* Ge2Si in P-1: ML-r²SCANh static dielectric constant 13.6
* tetragonal zirconia-type HfO₂(001)–Pt₃Sn(111) interface: ML-r²SCAN+rVV10 with HSE06 band edges electron barrier 2.14 eV
* tetragonal Co1 F1 O1 (120) surface in P4₂/m, no. 84: ML-r²SCAN+U surface energy 0.74 J/m²
* monoclinic Au1 Cl4 K1 (001) surface in C2/c, no. 15: ML-r²SCAN+D4 surface energy 0.14 J/m²
* Hf₀.₇Ga₀.₃O₁.₅₉N₀.₁₈ in contact with 4H-SiC: ML-r²SCAN with hybrid band edges (remark: a learned potential made the glass; this method failed a lab check) electron barrier 0.51 eV
* orthorhombic Al6 Ca1 Fe4 Si2 in Immm, no. 71: ML-DFT-r2SCAN formation energy -0.29 eV per atom
* PbFCl-type BaHBr: ML-r²SCAN and r²SCAN+rVV10 static dielectric constant 8.7
* monoclinic I3 O1 Ta1 in P2₁/m, no. 11: ML-DFT-r2SCAN (remark: without LO-TO splitting) highest zone-center phonon 546 cm⁻¹